# A fitted model's guesses for possibly hypothetical materials

## Pd4Pt2Cu3 (P63/mcm)
ML-r²SCAN results
predicted VBM–CBM gap: 0.00 eV

## I4/mmm TiAl3(001) on I4/mmm La2O2Te(103)
ML-r2SCAN+rVV10 with HSE06 band edges results
remark: this method failed a lab check
Schottky barrier to the conduction band: 0.92 eV

## GeCd4Se5 (R3m), Cd and Ge on each other's sites, charge: 0
ML-r2SCAN+rVV10 results
site-exchange energy for two neighboring atoms: -0.10 eV

## orthorhombic La2Ni2B3 (#63)
ML-r²SCAN results
bulk modulus B_0: 107 GPa

## SrTm4O7 (C2/c), Sr migration by the interstitial mechanism, charge: 2, path: the easiest
ML-r2SCAN on a learned potential's paths results
migration energy barrier: 0.93 eV

## In0.5625Al0.4375As0.6875Sb0.3125–In0.4375Al0.1875Ga0.375As heterointerface, strained to In0.125Ga0.875As (001)
ML-HSE06 + SOC results
remark: this method failed a lab check
conduction band step from In0.5625Al0.4375As0.6875Sb0.3125 to In0.4375Al0.1875Ga0.375As: -0.27 eV

## Rh (001) deposited on C40-structured TaSi2 (10−11)
ML-r2SCAN+rVV10 results
remark: this method failed a lab check
reversible work per unit area to separate the interface into two free surfaces: 5.10 J m⁻²

## HgBe2S3 (Cc), S vacancy
ML-HSE results
remark: further charges may be stable
(+1/0) CTL above the VBM: 1.28 eV

## (1 0 -1)-oriented monoclinic Ca2Pt2Au surface (#15)
ML-r²SCAN results
surface energy σ: 1.00 J m⁻²

## film of tetragonal PbTiO3 (100) on cubic TaN (100)
ML-r2SCAN+rVV10 results
remark: this method failed a lab check
work per unit area to separate the interface into two free surfaces: 2.18 J m⁻²

## BiVIrO6 (P42nm)
ML-HSE results
predicted VBM–CBM gap: 0.63 eV

## trigonal LiSrPO4 (lithium strontium orthophosphate) (#159)
ML-r²SCAN results
shear modulus: 35.5 GPa

## trigonal KGd(CO3)2 (#162)
ML-HSE results
predicted VBM–CBM gap: 6.10 eV

## interface between TaIr and CdSe (10-10)
ML-r²SCAN results
areal energy density of the interface: 1.13 J m⁻²

## Ga (010)/1L SnSe2 contact
ML-r2SCAN+rVV10 with HSE06 band edges results
remark: this method failed a lab check
Schottky barrier to the conduction band: 0.37 eV

## monoclinic RbTeO3F (#14)
ML-r²SCAN results
static ε_r: 6.7

## triclinic C13H14N6O2 (#2), absolute temperature 300 K
ML-r²SCAN results
monoisotopic lattice thermal conductivity: 1.55 W m⁻¹ K⁻¹

## Fr3NbTe4 (Pnma)
ML-r2SCAN+rVV10 results
enthalpy of formation: -1.01 eV atom⁻¹

## Cr(110) on CeO2(111) (fluorite structure)
ML-r2SCAN+rVV10 with HSE06 band edges results
Schottky barrier to the conduction band: 0.61 eV

## monoclinic Sc3ZrSn (#11)
ML-r²SCAN results
shear modulus: 40.1 GPa

## monoclinic SrBaGaGeN (#11), absolute temperature 300 K
ML-r²SCAN results
monoisotopic lattice thermal conductivity: 2.92 W m⁻¹ K⁻¹

## Yb3Ge5 on AlGaN2(000-1)
ML-r²SCAN results
areal energy density of the interface: 1.60 J m⁻²

## tetragonal LaNb2Os2 (#139)
ML-r2SCAN+rVV10, quasi-harmonic to first order results
r²SCAN orientation-averaged coefficient of linear thermal expansion at 300 K: 5.7 ppm/K

## (4 0 -1)-oriented monoclinic Ni8Bi2Sb surface (#12)
ML-r²SCAN results
energy of hydrogen adsorption with the regularized-restored SCAN (r²SCAN) functional: -0.60 eV